Learned estimates of DFT results for known or invented materials (not first-principles results).

formula, space group, functional, maximum longitudinal piezoelectric voltage coefficient g_33* [mV m/N]
HgAl2Te4, I-42m, ML-r2SCAN+rVV10 and PBEsol+U, 28
LaHfF7, P21, ML-r2SCAN, 98
ordered KGaTe₀.₂Se₁.₅S₀.₃, #5, ML-r2SCAN, 51
Sb2PGa3, Cmc21, ML-r2SCAN, 20
In₂SiSe, #122, ML-r2SCAN+rVV10 and r2SCAN, 27
LuLi₄Si₂S₇, #5, ML-r2SCAN and PBEsol+U, 67
NiBi₂GeO₆, #146, ML-r2SCAN, 99
Li₂BeSnS₄ (lithium beryllium tin sulfide), #1, ML-r2SCAN, 62